ML estimates for possibly hypothetical materials:

Q: What does ML-r²SCAN+rVV10 give for BaYAgO3 [Cmcm]?
A: The vibrational free energy (50 K) is 45 meV/atom.